A machine-learned model estimated all of the following values to approximate the stated functional; they are not calculations or measurements. Some random noise has been added.

Turning to La(111) deposited over 1.75 ML of Mg on VB(101) (CrB type) (remark: this method has passed no lab check, and failed one on pairs that react), the estimated r2SCAN+rVV10 work of adhesion (energy per area to part the interface into relaxed surfaces, leaving the impurity where the energy is lower) amounts to 1.9 J m-2.
Using estimated r2SCAN+rVV10, we find that the relaxed separation energy per unit area for the interface between Mo(110) and Hf-ended SrHfO3(101) (orthorhombic perovskite type) containing C at 10.5 atoms per nm² (remark: this method failed a lab check: a work of adhesion's change between two substrates) is about 1.5 J m-2.
In estimated HSE06, the full dissociation energy (cost of separating the cluster into a vacancy and individual dopants, all neutral) associated with the dopant-decorated vacancy Sn2Ga2V in diamond cubic elemental silicon is about 4.23 eV.
The predicted minimum segregation energy (interface minus semiconductor interior, at the most favourable site) for Gd5Si3 on Ge(111) with a substitutional Sn atom at the interface (remark: an idealized interface), using estimated r2SCAN, is -0.44 eV.
For a defect pair of bromine replacing oxygen and interstitial nitrogen (Br_O–N_i) in anatase TiO2, the estimated HSE06 complex binding energy (> 0 is attractive) for neutral defects is about 1.9 eV.
Estimated HSE06 | the Nb_Si–P_Ge pair in zincblende SiGe (F4̄3m, compositionally ordered alloy) | binding energy (neutral defects, positive means attraction) | about 1.03 eV
